Estimated by a model fitted to DFT

hexagonal Co (0001) covered by cubic ZrIr3 (111) by ML-estimated r2SCAN+rVV10 => work of separation 4.4 J/m²
fcc Rh (100) covered by B2 TbMg (111) by ML-estimated r2SCAN+rVV10 => work of separation 4.28 J/m²
cubic Nb3Al2C (110) covered by hexagonal PtSn (10-11) by ML-estimated r2SCAN+rVV10 => work of separation 3.64 J/m²
hexagonal Hf (10-10) covered by orthorhombic YGe3 (010) by ML-estimated r2SCAN+rVV10 => work of separation 3.92 J/m²
orthorhombic NbB (010) covered by trigonal Co2AlSi2 (11-20) by ML-estimated r2SCAN+rVV10 => work of separation 4.01 J/m²
orthorhombic Ag3Sn (100) covered by hexagonal LaGa2 (10-11) by ML-estimated r2SCAN+rVV10 => work of separation 1.65 J/m²
B2 TiTc (110) covered by hexagonal Mg (0001) by ML-estimated r2SCAN+rVV10 => work of separation 2.6 J/m²
hexagonal CrSb (0001) covered by cubic Nb3Pt (111) by ML-estimated r2SCAN+rVV10 => work of separation 3.54 J/m²
Pm-3m RuAl(100) on P-3m1 SrZn2P2(0001) by ML-estimated r2SCAN+rVV10 (remark: this method failed a lab check: work of separation) => work of separation 3.34 J/m²
monoclinic Sr2Ru3O10 (100) covered by tetragonal Hf2Si (101) by ML-estimated r2SCAN+rVV10 => work of separation 3.62 J/m²
tetragonal La2Pd2O5 (110) covered by rhombohedral CuAlO2 (11-20) by ML-estimated r2SCAN+rVV10 => work of separation 1.61 J/m²
orthorhombic Bi2GeO5 (110) covered by hexagonal Zr5Al3C (10-10) by ML-estimated r2SCAN+rVV10 (remark: this method failed a lab check: work of separation) => work of separation 2.63 J/m²
monoclinic SrAl4O7 (100) covered by hexagonal BaAg5 (10-10) by ML-estimated r2SCAN+rVV10 (remark: this method failed a lab check: work of separation) => work of separation 0.98 J/m²
tetragonal ZrO2 (101) covered by A15 Nb3Te (111) by ML-estimated r2SCAN+rVV10 (remark: this method failed a lab check: work of separation) => work of separation 1.82 J/m²
cubic LaRu2 (100) covered by cubic YSe (100) by ML-estimated r2SCAN+rVV10 => work of separation 1.8 J/m²
orthorhombic Pd7Se4 (010) covered by tetragonal SrGa4 (103) by ML-estimated r2SCAN+rVV10 => work of separation 2.42 J/m²
tetragonal MoO2 (100) covered by hexagonal Cr2AlC (0001) by ML-estimated r2SCAN+rVV10 => work of separation 3.59 J/m²
TiO2 (100) (P42/mnm) covered by monoclinic Pd5B2 (100) by ML-estimated r2SCAN+rVV10 (remark: this method failed a lab check: work of separation) => work of separation 1.08 J/m²
cubic CsAu (100) covered by cubic VN (100) by ML-estimated r2SCAN+rVV10 (remark: this method failed a lab check: work of separation) => work of separation 0.68 J/m²
orthorhombic Sn2S3 (001) covered by hexagonal LaGa2 (10-11) by ML-estimated r2SCAN+rVV10 (remark: this method failed a lab check: work of separation) => work of separation 1.31 J/m²
tetragonal ZnSnP2 (110) covered by bcc Ta (110) by ML-estimated r2SCAN+rVV10 (remark: this method failed a lab check: work of separation) => work of separation 2.98 J/m²
rock-salt NdTe (100) covered by cubic ZrN (100) by ML-estimated r2SCAN+rVV10 => work of separation 1.16 J/m²
rock-salt KF (100) covered by L12 VIr3 (110) by ML-estimated r2SCAN+rVV10 (remark: this method failed a lab check: work of separation) => work of separation 0.82 J/m²
cubic Rb2PbCl6 (110) covered by hexagonal BaAgSb (10-10) by ML-estimated r2SCAN+rVV10 => work of separation 1.61 J/m²
cubic CdF2 (111) covered by hexagonal NbN (10-11) by ML-estimated r2SCAN+rVV10 (remark: this method failed a lab check: work of separation) => work of separation 2.27 J/m²
orthorhombic CaAg (111) covered by monoclinic Ni3Sn4 (001) by ML-estimated r2SCAN+rVV10 => work of separation 1.81 J/m²
cubic LaB6 (111) covered by hexagonal Nd (0001) by ML-estimated r2SCAN+rVV10 => work of separation 2.15 J/m²
I4/m Nb4N5(001) on Cmcm CaSO4(010) by ML-estimated r2SCAN+rVV10 (remark: this method failed a lab check: work of separation) => work of separation 0.95 J/m²
Fd-3m YIr2(110) on I-42d CuAlS2(110) by ML-estimated r2SCAN+rVV10 (remark: this method failed a lab check: work of separation) => work of separation 2.1 J/m²
orthorhombic CaAg (010) covered by cubic LaRh2 (111) by ML-estimated r2SCAN+rVV10 => work of separation 1.86 J/m²
wurtzite CuI (10-10) covered by cubic SrS (100) by ML-estimated r2SCAN+rVV10 => work of separation 0.45 J/m²
rhombohedral Sb (01-15) covered by orthorhombic Co2Si (101) by ML-estimated r2SCAN+rVV10 => work of separation 2.23 J/m²